{"compound": "a-ZrO₂-Ta₂O₅-HfO₂-SiO₂ (molar ratio 54.1:25.8:13.8:6.3)", "method": "ML-r²SCAN", "remark": "a learned potential made the glass", "static dielectric constant": 20}
{"compound": "bcc chromium", "system": "dilute Sn dopant", "method": "ML-r²SCAN", "solution enthalpy referenced to the pure solute element [eV]": 1.1}
{"compound": "Lu₂PtSe₄", "space_group": "C2/c, #15", "method": "ML-r²SCAN+rVV10", "formation energy [eV/atom]": -1.5}
{"compound": "ordered K₀.₅Na₀.₅SbO₃", "space_group": "R-3, #148", "method": "ML-r²SCAN+rVV10", "compression modulus [GPa]": 64}
{"compound": "amorphous Zr92Sr8 oxide", "method": "ML-r²SCAN+rVV10", "remark": "a learned potential made the glass", "modulus of elasticity [GPa]": 130}
{"compound": "Sr4Te2SeS4", "space_group": "C2/m", "method": "ML-r²SCAN+rVV10", "remark": "without LO-TO splitting", "top zone-centre optical mode [cm-1]": 309}
{"compound": "CaₓPb₁₋ₓHfO₃ (x = 0.5)/La₀.₅Y₀.₅Al₀.₅Lu₀.₅O₃ grown on Ca₀.₅Pb₀.₅HfO₃(001)", "method": "an ML model of a dielectric-dependent hybrid+SOC", "remark": "this method failed a lab check", "ΔE_c (La₀.₅Y₀.₅Al₀.₅Lu₀.₅O₃ relative to Ca₀.₅Pb₀.₅HfO₃) [eV]": 1.5}
{"compound": "strontium tellurate (SrTeO₄)", "space_group": "I4₁/a, #88", "system": "V_Sr migration, ion charge: 2, path: the easiest", "method": "ML-HSE06 on a learned potential's paths", "diffusion barrier [eV]": 1.9}
{"compound": "Na₄CrGa₄FeO₁₂", "space_group": "P1, #1", "method": "ML-GW (G0W0 from r²SCAN)", "estimated band gap [eV]": 1.8}
{"compound": "a-Se₅₁Ge₄₂Sb₇", "method": "an ML model of a learned potential", "mass density [g/cm^3]": 4.7}
{"compound": "InCu₁₆V₁₅Se₃₂", "space_group": "I-4, #82", "method": "ML-r²SCANh", "estimated band gap [eV]": 0.7}
{"compound": "RbNa2NbO4", "space_group": "I-42m", "system": "neutral Nb vacancy, Nb-rich", "method": "ML-r²SCAN", "formation energy E_f [eV]": 13.8}
{"compound": "Cs₂VCl₅F", "space_group": "I4mm, #107", "method": "ML-HSE06", "electronic dielectric constant": 2.9}
{"compound": "KLiAl9Ni8", "space_group": "P63/mmc", "method": "ML-r²SCAN, from the Fermi surface", "mean plasma energy ħω_p [eV]": 4.0}
{"compound": "SiBi₃Pd₁₈S₂", "space_group": "R-3m, #166", "method": "ML-HSE06", "estimated band gap [eV]": 0.0}
{"compound": "rhombohedral CrGeTe₃(0001)/fluorite-type NiSi₂(111) interface", "method": "ML-r²SCAN+rVV10", "remark": "this method failed a lab check", "interface separation energy [J/m^2]": 0.5}